Estimated by a model fitted to DFT

{"formula": "cubic TaN(100) on TaB2(10-11)", "xc": "estimated r2SCAN+rVV10", "work of separation W_sep [J/m2]": 3.14}
{"formula": "BaMoO3(100) on ZrPtGe(001)", "xc": "estimated r2SCAN+rVV10", "work of separation W_sep [J/m2]": 1.97}
{"formula": "fcc Co(110) on Zr(10-11)", "xc": "estimated r2SCAN+rVV10", "work of separation W_sep [J/m2]": 4.51}
{"formula": "R-3m CaCN2(01-12) on Pna21 MgGeN2(010)", "xc": "estimated r2SCAN+rVV10", "work of separation W_sep [J/m2]": 0.93}
{"formula": "Os(10-11) on TaRu(110)", "xc": "estimated r2SCAN+rVV10", "work of separation W_sep [J/m2]": 6.16}
{"formula": "Fm-3m Cu(111) on Cmcm Nb2B3(010)", "xc": "estimated r2SCAN+rVV10", "work of separation W_sep [J/m2]": 3.66}
{"formula": "V5Si3(110) on bcc W(100)", "xc": "estimated r2SCAN+rVV10", "work of separation W_sep [J/m2]": 6.47}
{"formula": "Fe2B(101) on TaS2(0001)", "xc": "estimated r2SCAN+rVV10", "work of separation W_sep [J/m2]": 1.38}